Surrogate-model predictions for known or invented materials:

Task: estimate the ML-r²SCAN+rVV10 result for ZnTl$_2$Ba$_4$SiGeTe$_6$ (space group I4$_1$).
Answer: effective mass of electrons 0.4 mₑ

Q: What does ML-r2SCAN give for Zn$_4$RbSi$_3$As$_6$ (space group P$\bar{1}$)?
A: The effective mass of electrons is 0.4 mₑ.

Task: estimate the ML-r²SCAN+rVV10 result for LiNaSi$_{10}$O$_{21}$ (space group P$\bar{1}$).
Answer: effective mass of electrons 0.6 mₑ

Task: estimate the ML-r2SCAN result for CuMgWMoO8 (space group P21/m).
Answer: effective mass of electrons 7 mₑ